- orthorhombic Al2 Ca3 Cu2 (space group #57): ML-DFT (r2SCAN) estimated energy gap 0.00 eV
- Ba2Ca6Pt (space group Fm-3m): ML-DFT (r2SCAN) formation energy per atom -0.28 eV/atom
- cubic Fe1 V6 Zn1 (space group #200): ML-DFT (r2SCAN) shear modulus 92 GPa
- amorphous 96.4SiO2-3.6La2O3 (mol%): an ML model of a learned potential density ρ 2.45 g/cm^3
- amorphous 60TiO2–40MgO (mol%): ML-r2SCAN+rVV10 (remark: a learned potential made the glass) formation energy per atom -3.22 eV/atom
- Nb(110)/ML α-In2Se3 (octahedral In down) contact: ML-r2SCAN+rVV10 Wad (unrelaxed) 5.91 J/m²
- triclinic Bi12 Ni1 O28 Ta3 (space group #1): ML-DFT (r2SCAN) effective mass of a hole (m*h) 3.9 m_e
- tetragonal Ba2 Cl2 Te1 (103) (space group #139): ML-r2SCAN+rVV10 surface energy γ 0.42 J/m²
- amorphous B50Al28Si22 oxide: ML-r2SCAN with HSE06's shift (remark: a learned potential made the glass; this method failed a lab check) estimated Tauc gap 7.18 eV
- bilayer ZrNbTe4: ML-r2SCAN+rVV10 (remark: this method failed a lab check) work of adhesion (Wad) 0.364 J/m²
- Bi2Te3(0001) on top of ZnPtF6(01-12): ML-r2SCAN+rVV10 with HSE06 band edges Ev(film) - Ev(substrate) 3.80 eV
- Zn0.625Cd0.375Te/Zn0.75Mg0.25Te on InP(001): ML-HSE06 + SOC (remark: this method failed a lab check) Ev(first layer) - Ev(second layer) 0.24 eV